## PtO2 (I41md)
ML-HSE results
electronic permittivity: 7.64

## Y4Be3O9 (P6322)
ML-r2SCAN0 results
electronic permittivity: 3.23

## SnNaF5 (#15)
ML-r²SCAN results
electronic permittivity by r2SCAN: 1.92

## CsP (#19)
ML-HSE results
electronic permittivity: 5.51

## PbBi6O11 (#12)
ML-r²SCAN results
electronic permittivity: 5.96

## Ba3GeTe4 (#31)
ML-r2SCAN and r2SCAN+rVV10 results
electronic permittivity: 6.66

## PaRb4Br3Cl2O2 (#139)
ML-r²SCAN results
electronic permittivity by r2SCAN: 2.62

## CrZn3CdON4 (#1)
ML-HSE results
electronic permittivity: 6.65

## MnLiKAs2O6 (#4)
ML-r2SCANh results
electronic permittivity: 2.78

## Tl2Zn(SeO4)2·2H2O (#2)
ML-r²SCAN results
electronic permittivity: 3.13

## Y3Tl9H8N20 (C2/c)
ML-r²SCAN results
electronic permittivity by r2SCAN: 7.81

## NiTlK2F6 (#148)
ML-HSE results
electronic permittivity: 2.61

## InYO3 (#33)
ML-r²SCAN results
electronic permittivity: 4.16

## YbInF6 (#148)
ML-HSE results
electronic permittivity: 2.05

## Ra2YbBiO6 (R-3)
ML-r2SCAN and PBEsol+U results
electronic permittivity: 5.62

## BiCaSiS4 (#126)
ML-r²SCAN results
electronic permittivity by r2SCAN: 6.01

## Cr2Y2K4Si3O14 (#82)
ML-r²SCAN results
electronic permittivity: 3.31

## Tl2TeO4 (P42/mbc)
ML-r²SCAN results
electronic permittivity by r2SCAN: 4.65

## Ca8H20F2YO6 (#2)
ML-r2SCAN+rVV10 and HSE06 results
electronic permittivity: 3.03

## CsNa2MoS3 (P-1)
ML-r²SCAN results
electronic permittivity: 4.51

## C28H24N6 (P-1)
ML-HSE results
electronic permittivity: 3.09

## KB3SeO7 (P21/c)
ML-r²SCAN results
electronic permittivity by r2SCAN: 2.62

## Ag2NbNa5O6 (#164)
ML-r2SCAN and r2SCAN+rVV10 results
electronic permittivity: 3.84

## CrAlGaF6 (#1)
ML-HSE results
electronic permittivity: 2.37

## Sc4Ca3O9 (#38)
ML-r²SCAN results
electronic permittivity by r2SCAN: 4.11

## MgAcAsSe (#59)
ML-r²SCAN results
electronic permittivity by r2SCAN: 7.49

## HfPuSr2Ba2O8 (#1)
ML-HSE results
electronic permittivity: 3.81

## MoHfMgO6 (#146)
ML-r²SCAN results
electronic permittivity: 4.89

## SnGa2S5 (#4)
ML-HSE results
electronic permittivity: 5.25

## CsRbI2O6 (#6)
ML-r2SCAN and HSE06 results
electronic permittivity: 2.98

## Cu2Eu2O3 (#42)
ML-r²SCAN results
electronic permittivity: 8.0

## Sr6HoSc2Nb3O18 (P-1)
ML-HSE results
electronic permittivity: 4.19